Surrogate-model predictions for real and hypothetical materials (not calculations):

| Formula | Symmetry | Functional | Remark | Result |
|---|---|---|---|---|
| MnMoC₂(0001) surface | R3̄m | ML-DFT (r2SCAN) | - | work function φ 3.74 eV |
| Ca₂RbCoF₈ | Cmmm | ML-r2SCAN+U | - | modulus of elasticity in shear 22.5 GPa |
| Cd0.1875Mg0.8125S/CdS on ZnSe(001) | - | ML-HSE06 with spin–orbit coupling | this method failed a lab check | valence band discontinuity ΔE_v (positive if higher in Cd₀.₁₈₇₅Mg₀.₈₁₂₅S) -0.72 eV |
| Ag₂AuSc₂GaO₆ | P3̄m1 | ML-DFT (r2SCAN) | - | heat of formation -2.11 eV per atom |
| a-Zr₀.₉Al₀.₁O₁.₆₂N₀.₂₂ | - | ML-r2SCAN+rVV10 | a learned potential made the glass | material density 5.35 g/cc |
| Ti5Co6Zn | P31m | ML-DFT (r2SCAN) | - | predicted band gap E_g 0.00 eV |
| ScGa₂ contact to gallium arsenide (110) | - | ML-DFT (r2SCAN) | - | interface energy 0.50 J m-2 |
| Bi₂S₃ | Pnma | ML-r2SCAN and r2SCAN+rVV10 | - | optical dielectric constant 11.7 |